Values estimated by a neural network (not first-principles results):

formula & space group & system & method & remark & result \\
\hline
BaO & Fm-3m & (100) surface & ML-r2SCAN & - & E_surf 0.37 J/m² \\
Bi6CaO8(SeO4)2 & C2 & (100) slab, from the bulk band edges & ML-r2SCAN & - & ionization energy 6.20 eV \\
Cu2CdGeTe2Se2 & Fmm2 & Al substitutional on Ge (Al_Ge) & ML-HSE06 & further charges may be stable & charge-state transition level (0/-) referenced to the VBM 0.04 eV \\
Li(110) on PbF2(111) (fluorite structure) & - & - & ML-r²SCAN+rVV10 & this method failed a lab check & work of interfacial separation per unit area 1.33 J/m² \\
amorphous Zn24Te58S18 & - & - & ML-r²SCAN+rVV10 & a learned potential made the glass & Young's modulus of elasticity 25.2 GPa \\
(Tl,Nb)Ox-inserted amorphous SiO2/HfO2 (inserted cations: 75% Tl, 25% Nb) & - & - & ML-r2SCAN & a learned potential made the glass; this method failed a lab check; the HfO2 is largely crystalline & ΔVt -0.978 V \\
AlIn2GaTe4 & P63mc & (11-20) surface, from the bulk band edges & ML-r²SCAN+rVV10 & - & ionization energy 4.75 eV \\
AuLa3O6 & R-3 & - & ML-r2SCAN & - & predicted E_gap 2.23 eV \\
α-Al & - & dilute Sn dopant & ML-r2SCAN & - & solution enthalpy referenced to the pure solute element 1.14 eV \\
W & Im-3m & dilute Mn solute & ML-r2SCAN & - & solution enthalpy referenced to the pure solute element 0.63 eV \\
a-Si0.65La0.35O1.3N0.35 & - & - & ML-r2SCAN & a learned potential made the glass & E_form -2.80 eV/atom \\
interface of Cd0.5625Zn0.4375Se with InP0.375As0.625, pseudomorphic on Zn0.5Cd0.5Se(001) & - & - & ML-HSE06+SOC & this method failed a lab check & conduction band discontinuity ΔEc (positive if higher in InAs0.625P0.375) -0.21 eV \\